## Sr6GaRu2O12 (110) (#2)
ML-r²SCAN results
mean in-plane tensile surface stress: 0.53 N/m

## GaSnTaO6 (#149)
ML-r²SCAN+rVV10 shifted to the HSE06 gap results
η_max of an ideal 0.5 μm thick solar cell (direct transitions only): 0.0 %

## HoSbO4 (#30)
ML-r²SCAN results
electron polaron effective mass: 0.55 m_e

## eta-carbide W3Mn3C
ML-r²SCAN results
E_ZPE: 45.7 meV atom⁻¹

## Ra2Sr(BO3)2 (C2/m), at 300 K
ML-r²SCAN+U results
κ_L at 100 nm grain size: 1.41 W/(m K)

## ScMg2Pd9 (#166)
ML-r²SCAN results
figure of merit ρ_0λ: 13.3 ×10⁻¹⁶ Ω m²

## Sn4GeBiTe2 (#10)
ML-r²SCAN+rVV10 results
second-order elastic constant C33: 75 GPa

## GaV44 (#139)
ML-r²SCAN results
saturation magnetic polarisation J_s: 0.015 T